Calculated results with some random noise added

monoclinic HfO2 (P21/c, no. 14), Ba_Hf–v_O center
functional: approximate HSE06
charge-state transition level (-3/-2) referenced to the VBM: 5.65 eV

beta-Ga2O3, Be_Ga
functional: approximate HSE06
charge-state transition level (0/+1) referenced to the VBM: 0.28 eV

C (Fd-3m), Al on C's site next to Sn on C's site
functional: approximate HSE06
charge-state transition level (0/+1) referenced to the VBM: 2.67 eV

monoclinic ZrO2 (P21/c, no. 14), H_i–O_i center
functional: approximate HSE06
charge-state transition level (-3/-1) referenced to the VBM: 4.01 eV